Machine-learning estimates, not calculations

Formula & Symmetry & Case & Method & Migration barrier [eV] \\
\hline
TiO2 & P42/mnm & Hf migration by the interstitial mechanism, rutile, charge +2 & ML-predicted r²SCAN & 1.84 \\
SiC (carborundum) & F-43m, cubic & migration of the Hf interstitial, 3C, q = 0 & ML-predicted HSE06 & 1.8 \\
Al2O3 (aluminium oxide) & R-3c, rhombohedral & migration of the Ta interstitial, corundum, q = 0 & ML-estimated r²SCAN & 2.2 \\
GeO2 (germanium oxide) & P3_121, trigonal & migration of the Cd interstitial, α-quartz, q = +2 & ML-r²SCAN & 0.29 \\
GaAs (gallium(III) arsenide) & - & migration of the O interstitial, q = -2 & ML-predicted r²SCAN & 1.8 \\
LaAlO3 (lanthanum aluminum oxide) & R-3c, rhombohedral & migration of the Pt interstitial, rhombohedral, q = +1 & surrogate HSE06 & 1.89 \\
HfZrO4 & Pc & Ta migration by the interstitial mechanism, ordered ferroelectric, charge 0 & surrogate r²SCAN & 1.93 \\
GaN (gallium(III) nitride) & - & migration of the As interstitial, q = +5 & estimated r²SCAN & 1.99 \\
GaSb (gallium(III) antimonide) & - & migration of the Ca interstitial, q = +2 & ML-r²SCAN & 1.3 \\
ZrN (zirconium mononitride) & Fm-3m, cubic & Zr-vacancy-assisted migration of Zr-site Sc, rock-salt & ML-estimated r²SCAN & 3.93 \\
La2O3 (lanthanum(III) oxide) & P-3m1, trigonal & migration of the Si interstitial, hexagonal, q = +2 & ML-estimated HSE06 & 1.64 \\
CaF2 (calcium difluoride) & Fm-3m, cubic & migration of the Ge interstitial, fluorite-type, q = +4 & surrogate r²SCAN & 2.39 \\
Ga2O3 & C2/m & H migration by the interstitial mechanism, β-phase, charge -1 & surrogate HSE06 & 0.95 \\
Nb & Im-3m & Mg migration by the vacancy mechanism, bcc, on Nb's site, paired with a vacancy of Nb & estimated r²SCAN & 0.89 \\
GaP (gallium(III) phosphide) & - & Ga-vacancy-assisted migration of Ga-site La, q = -3 & ML-estimated r²SCAN & 2.5 \\
LiTaO3 (lithium metatantalate) & R3c, rhombohedral & migration of the Pt interstitial, rhombohedral, q = +1 & ML-estimated HSE06 & 1.63 \\